Machine-learning estimates for materials that may not exist:

melt-quenched amorphous MgPtSi (atomic ratio Mg:Pt:Si = 47:6:47) by ML-r²SCAN (remark: a learned potential made the glass) → mass per unit volume 3.0 g/cm³